Q: What does ML-r2SCAN+rVV10 give for Mn<sub>3</sub>TeO<sub>8</sub> (R-3m, No. 166)?
A: The E(lowest non-FM order) − E(FM) is -9 meV per magnetic atom.

Q: What does ML-r2SCAN+rVV10 give for C<sub>7</sub>H<sub>7</sub>Br<sub>2</sub>O<sub>8</sub>Y (P-1, No. 2)?
A: The stiffness coefficient c<sub>13</sub> is 19 GPa.

Task: estimate the ML-r2SCAN+rVV10 result for SrSn (001) on a Pt<sub>2</sub>Si (112) substrate.
Answer: minimum interfacial distance 2.7 Å

Task: estimate the ML-r2SCAN with HSE06's shift result for amorphous Ti–Nb–O (18.1 at.% Ti, 13.1 at.% Nb and 68.8 at.% O) (remark: a learned potential made the glass; this method failed a lab check).
Answer: RI at 633 nm 2.33